{"formula": "cesium nickel tungsten oxide Cs2Ni2W3O12", "sg": "C2/m", "case": "300 K", "xc": "ML-r²SCAN+U", "four-phonon percentage of the total scattering rate of heat-carrying phonons": 18.1}
{"formula": "NaO4PZn", "sg": "Cmcm", "case": "300 K", "xc": "ML-DFT-r2SCAN", "four-phonon percentage of the total scattering rate of heat-carrying phonons": 19.4}
{"formula": "BiCs6In15K2Mg4", "sg": "Pm", "case": "300 K", "xc": "ML-r²SCAN+rVV10", "four-phonon percentage of the total scattering rate of heat-carrying phonons": 12.1}
{"formula": "lanthanum yttrium oxide LaYO3", "sg": "P-42_1c", "case": "300 K", "xc": "ML-DFT-r2SCAN", "four-phonon percentage of the total scattering rate of heat-carrying phonons": 8.0}
{"formula": "neodymium bismuth sulfide NdBiS3", "sg": "P2_1/m", "case": "300 K", "xc": "ML-r²SCAN+rVV10", "four-phonon percentage of the total scattering rate of heat-carrying phonons": 6.1}
{"formula": "CrGeO6Sn", "sg": "P4_2nm", "case": "300 K", "xc": "ML-r²SCAN+U", "four-phonon percentage of the total scattering rate of heat-carrying phonons": 2.74}
{"formula": "calcium magnesium tin sulfide CaMgSn2S7", "sg": "P-1", "case": "300 K", "xc": "ML-r²SCAN+rVV10", "four-phonon percentage of the total scattering rate of heat-carrying phonons": 10.8}
{"formula": "Ca5ClCo3O12", "sg": "P6_3", "case": "300 K", "xc": "ML-r²SCAN+U", "four-phonon percentage of the total scattering rate of heat-carrying phonons": 14.7}